Machine-learning estimates, not calculations

I4/mcm Cr$_{5}$B$_{3}$(001)/Pm$\bar{3}$m Ni$_{3}$Si(100) interface
functional: surrogate r2SCAN+rVV10
separation work: 6.4 J m⁻²

P63mc GaN(10-10) on P63/mmc BN(0001)
functional: surrogate r2SCAN+rVV10
separation work: 0.4 J m⁻²

P6$_{3}$/mmc Ti$_{2}$InN(0001)/P6$_{3}$/mmc NiSb(10$\bar{1}$1) interface
functional: surrogate r2SCAN+rVV10
separation work: 3.7 J m⁻²

P6$_{3}$/mmc Hf(10$\bar{1}$0)/Immm Ti$_{3}$B$_{4}$(001) interface
functional: surrogate r2SCAN+rVV10
separation work: 3.5 J m⁻²

Fm$\bar{3}$m KI(110)/Imma BaPbO$_{3}$(121) interface
functional: surrogate r2SCAN+rVV10
separation work: 0.4 J m⁻²

Pm$\bar{3}$m SrMg(100)/F$\bar{4}$3m CdTe(100) interface
functional: surrogate r2SCAN+rVV10
remark: this method failed a lab check: work of separation
separation work: 1.4 J m⁻²

R$\bar{3}$c Al$_{2}$O$_{3}$(0001)/Fm$\bar{3}$m Li$_{2}$Te(111) interface
functional: surrogate r2SCAN+rVV10
separation work: 2 J m⁻²

Li(110) on Ca-ended CaZrO3(010) (orthorhombic perovskite structure)
functional: surrogate r2SCAN+rVV10
remark: this method failed a lab check: a work of adhesion's change between two substrates
ideal work of separation (W$_{sep}$): 1 J m⁻²

CuZn(110) on YAlO3(001) (orthorhombic perovskite structure)
functional: surrogate r2SCAN+rVV10
remark: this method failed a lab check: a work of adhesion's change between two substrates
ideal work of separation (W$_{sep}$): 1.2 J m⁻²

Pt(111) on TiAl-ended Ti3AlC(001) (antiperovskite structure)
functional: surrogate r2SCAN+rVV10
remark: this method has passed no lab check, and failed one on pairs that react
ideal work of separation (W$_{sep}$): 5.1 J m⁻²

Fd$\bar{3}$m Ti$_{2}$C(111)/P$\bar{3}$m1 MgBe$_{2}$N$_{2}$(0001) interface
functional: surrogate r2SCAN+rVV10
remark: this method failed a lab check: work of separation
separation work: 3.4 J m⁻²

Pmmn Cu$_{3}$Sn(100)/I4/mcm Ir$_{3}$Si(101) interface
functional: surrogate r2SCAN+rVV10
separation work: 3.6 J m⁻²

Fm$\bar{3}$m TiN(100)/Pm$\bar{3}$m TbMg(100) interface
functional: surrogate r2SCAN+rVV10
separation work: 2 J m⁻²

F-43m ScNiSb(110) on Pm-3m BaZrO3(110)
functional: surrogate r2SCAN+rVV10
separation work: 2 J m⁻²

Fm-3m InTe(111) on I4/mcm Mo2B(001)
functional: surrogate r2SCAN+rVV10
separation work: 2.6 J m⁻²

P6$_{3}$/mmc V$_{2}$GaC(10$\bar{1}$0)/C2/m Ga$_{2}$O$_{3}$(100) interface
functional: surrogate r2SCAN+rVV10
remark: this method failed a lab check: work of separation
separation work: 0.8 J m⁻²

Pbam Ru5Si3(110) on I-42d ZnSnP2(110)
functional: surrogate r2SCAN+rVV10
remark: this method failed a lab check: work of separation
separation work: 3 J m⁻²

P6$_{3}$/mmc PtSn(10$\bar{1}$1)/Cmcm ScSi(111) interface
functional: surrogate r2SCAN+rVV10
separation work: 2.6 J m⁻²

Pnnm RuP$_{2}$(010)/Cmc2$_{1}$ Al$_{4}$CO$_{4}$(110) interface
functional: surrogate r2SCAN+rVV10
separation work: 1.1 J m⁻²

Pm$\bar{3}$m YMg(100)/P$\bar{4}$3m Cu$_{3}$NbSe$_{4}$(100) interface
functional: surrogate r2SCAN+rVV10
remark: this method failed a lab check: work of separation
separation work: 2.2 J m⁻²

Pm$\bar{3}$m AuZn(100)/P4/nmm BiOCl(001) interface
functional: surrogate r2SCAN+rVV10
remark: this method failed a lab check: work of separation
separation work: 0.4 J m⁻²

Pm$\bar{3}$m PdCu$_{3}$(100)/Fd$\bar{3}$m Si(100) interface
functional: surrogate r2SCAN+rVV10
remark: this method failed a lab check: work of separation
separation work: 4.1 J m⁻²

Fm$\bar{3}$m PbS(100)/Fm$\bar{3}$m ZrO$_{2}$(111) interface
functional: surrogate r2SCAN+rVV10
separation work: 0.6 J m⁻²

Cmcm SrSn(001) on R-3m CaGa2As2(10-14)
functional: surrogate r2SCAN+rVV10
remark: this method failed a lab check: work of separation
separation work: 0.8 J m⁻²